Estimated by a model fitted to DFT

Task: estimate the surrogate HSE06 result for a nearest-neighbor pair of zinc in place of one boron atom and fluorine replacing an arsenic atom in c-BAs.
Answer: complex binding energy for total charge -1 1.63 eV

Task: estimate the ML-predicted HSE06 result for a complex of Ag on the Hf site and a Ti_Hf substitution in hafnon, HfSiO4 (remark: shallow levels aren't counted).
Answer: transition level above valence band (+1/0) 0.26 eV

Q: What does ML-estimated HSE06 give for the nearest-neighbour pair of one Sn atom in place of a host Si atom and the Ga-on-Si substitution in α-quartz SiO2?
A: The binding energy (attraction positive) for Ga_Si(0) + Sn_Si(0) → Ga_Si–Sn_Si(0) is 0.15 eV.

Task: estimate the surrogate HSE06 result for a single Sr atom replacing W and a single Ti atom replacing W side by side in bulk 2H-WS2 (remark: shallow levels aren't counted).
Answer: thermodynamic -1/-2 level above the valence band 0.85 eV

Q: What does estimated HSE06 give for the Nb_Y-Si_O pair in cubic Y2O3 (remark: shallow levels aren't counted)?
A: The thermodynamic +2/+1 level above the valence band is 2.89 eV.

Task: estimate the ML-predicted HSE06 result for Y substituting for In and the C-on-As substitution on neighbouring sites in In0.5Ga0.5As, with In and Ga in alternate (001) planes (the real alloy is mostly random).
Answer: binding energy of the complex formed via C_As(-1) + Y_In(0) → C_As–Y_In(-1) 0.17 eV

Task: estimate the estimated HSE06 result for the As-on-C substitution immediately neighbouring the Cr interstitial in 4H-SiC (remark: shallow levels aren't counted).
Answer: +1/0 level, VBM-referenced 2.53 eV

Q: What does surrogate HSE06 give for the C_i defect adjacent to an extra Na atom between lattice sites in diamond (remark: shallow levels aren't counted)?
A: The +1/0 level relative to the VBM is 2.4 eV.

Task: estimate the ML-HSE06 result for a complex of an Al atom occupying a Hf site and Sr at a Hf site in m-HfO2 (remark: shallow levels aren't counted).
Answer: -1/-3 ionization level above the VBM 1.98 eV

Q: What does ML-estimated HSE06 give for a single N vacancy and the Mg-on-B substitution on neighbouring sites in BN in F-43m?
A: The energy gain upon Mg_B(0) + v_N(+2) → Mg_B–v_N(+2) is 4.29 eV.

Task: estimate the ML-predicted r2SCAN result for W interstitial [+2] in zinc-blende ZnTe.
Answer: rate-limiting migration barrier 0.81 eV

Q: What does estimated HSE06 give for substitutional sodium on the gallium sublattice beside manganese on the gallium site in wurtzite GaN?
A: The binding energy when E_F lies at the conduction band's bottom is -0.93 eV.